Neural-network predictions for known or invented materials.

K₂Zn₃As₃ (space group Pnma) was studied in ML-r²SCAN, where its Young's modulus (Y) equals 60 GPa.
Within ML-r²SCAN, ordered In₂Te₂.₆₂₅Se₀.₃₇₅ (space group P1) (temperature: 300 K) is found to have a coherence contribution to lattice thermal conductivity in percent of 11.0.
Within ML-r²SCAN, Ge₃₂PoS₃₁ (space group Pm3̄m) is found to have an E_coh of 3.58 eV per atom.
Within ML-r²SCAN, Rh₅Cu₃ (space group Cmmm) is found to have a product of resistivity and mean free path of 8.1 ×10⁻¹⁶ Ω m².